Surrogate-model predictions

Task: estimate the ML-r²SCAN+rVV10 result for the Ni3Sn4(100)/t-ZrO2(001) interface (remark: this method failed a lab check: work of separation).
Answer: interfacial work of separation 1.1 J m-2

Q: What does ML-r²SCAN+rVV10 give for the HoTe(100)/KLaTe2(01-12) interface (remark: this method failed a lab check: work of separation)?
A: The interfacial work of separation is 0.46 J m-2.

Q: What does ML-r²SCAN+rVV10 give for the V2C(010)/CsPbCl3(110) interface (remark: this method failed a lab check: work of separation)?
A: The interfacial work of separation is 1.77 J m-2.

Task: estimate the ML-r²SCAN+rVV10 result for Pm-3m TbZn(111) on F-43m CuI(110) (remark: this method failed a lab check: work of separation).
Answer: interfacial work of separation 1.83 J m-2

Task: estimate the ML-r²SCAN+rVV10 result for I4/mmm Pt2Si(112) on I4/mmm In(001).
Answer: interfacial work of separation 2.29 J m-2

Task: estimate the ML-r²SCAN+rVV10 result for the ScNi2(100)/NbTe4(100) interface.
Answer: interfacial work of separation 2.83 J m-2

Task: estimate the ML-r²SCAN+rVV10 result for the Hf(10-10)/hexagonal Co(0001) interface.
Answer: interfacial work of separation 4.18 J m-2

Task: estimate the ML-r²SCAN+rVV10 result for the HfB2(10-11)/ZnRh2O4(110) interface (remark: this method failed a lab check: work of separation).
Answer: interfacial work of separation 4.15 J m-2

Task: estimate the ML-r²SCAN+rVV10 result for Cmcm ZrSi(010) on P42/n Zr3Ge(100).
Answer: interfacial work of separation 3.1 J m-2

Task: estimate the ML-r²SCAN+rVV10 result for the V6Si5(010)/CaMgC2O6(10-14) interface (remark: this method failed a lab check: work of separation).
Answer: interfacial work of separation 1.13 J m-2

Q: What does ML-r²SCAN+rVV10 give for the IrO2(100)/trigonal Si3N4(10-10) interface (remark: this method failed a lab check: work of separation)?
A: The interfacial work of separation is 4.26 J m-2.

Task: estimate the ML-r²SCAN+rVV10 result for Al(001) on O-ended PtCoO2(0001) (delafossite structure) (remark: this method has passed no lab check, and failed one on pairs that react).
Answer: interfacial work of separation 4.35 J m-2